| Compound | Functional | Remark | Unrelaxed work of separation [J/m²] |
|---|---|---|---|
| crystalline TaZrC2 on amorphous SiO2 | ML-r²SCAN | a learned potential made the glass | 1.05 |
| film of largely disordered Zn on HfO2, with 7 O/nm² at the interface | ML-r²SCAN | a learned potential made the glass | 3.35 |
| film of largely disordered OsPb on SiO2 | ML-r²SCAN | a learned potential made the glass | 0.20 |
| film of CrIr on HfO2, with 4.5 O/nm² at the interface | ML-r²SCAN | a learned potential made the glass | 2.85 |
| film of GaRe on Al2O3 | ML-r²SCAN | a learned potential made the glass | 0.73 |
| film of largely disordered AlLu on Al2O3 | ML-r²SCAN | a learned potential made the glass | 3.55 |
| film of W3Al on ZrO2, with 7 O/nm² at the interface | ML-r²SCAN | a learned potential made the glass | 3.06 |
| film of Rh3Al on ZrO2, with 7 O/nm² at the interface | ML-r²SCAN | a learned potential made the glass | 3.40 |
| largely disordered La3Pt on amorphous HfO2 | ML-r²SCAN | a learned potential made the glass | 3.60 |
| film of crystalline V3NbN4 on ZrO2, with 4.5 O/nm² at the interface | ML-r²SCAN | a learned potential made the glass | 3.94 |
| film of Mo3Ga on Al2O3 | ML-r²SCAN | a learned potential made the glass | 1.23 |
| film of crystalline W3Lu on ZrO2, with 7 O/nm² at the interface | ML-r²SCAN | a learned potential made the glass | 3.88 |
| film of crystalline Zr3NbC4 on Al2O3 | ML-r²SCAN | a learned potential made the glass | 1.38 |
| CuCd on amorphous Al2O3 | ML-r²SCAN | a learned potential made the glass | 0.56 |
| Sb3Si on amorphous ZrO2 | ML-r²SCAN | a learned potential made the glass | 0.48 |
| film of Fe3Ba on SiO2 | ML-r²SCAN | a learned potential made the glass | 1.95 |
| film of crystalline HfAlN2 on SiO2 | ML-r²SCAN | a learned potential made the glass | 2.03 |
| film of Nb3Y on ZrO2 | ML-r²SCAN | a learned potential made the glass | 3.82 |
| film of crystalline Tc3NbN4 on HfO2 | ML-r²SCAN | a learned potential made the glass | 2.19 |
| film of crystalline NiW on Al2O3 | ML-r²SCAN | a learned potential made the glass | 2.51 |
| film of crystalline Mo3HfN4 on HfSiO4 | ML-r²SCAN | a learned potential made the glass | 1.41 |
| film of MoOs on SiO2 | ML-r²SCAN | a learned potential made the glass | 1.57 |
| film of AuZr on Al2O3, with 4.5 O/nm² at the interface | ML-r²SCAN | a learned potential made the glass | 3.23 |
| film of largely disordered PtY on Al2O3 | ML-r²SCAN | a learned potential made the glass | 3.61 |